These calculated values have been blurred a little, so none is exact

* Y2O3 (space group Ia-3), In in interstitial configuration, q = +1, bixbyite: approximate HSE06 energy barrier for diffusion (excluding formation) (in all three dimensions) 1.32 eV
* Al2O3, Ge_i carrying total charge 0, corundum: approximate r2SCAN migration barrier (within the (0 0 1) plane) 1.63 eV
* garnet Y3Al5O12, N atom at an interstitial site carrying total charge -1: approximate HSE06 migration enthalpy (along [1 1 -1]) 1.03 eV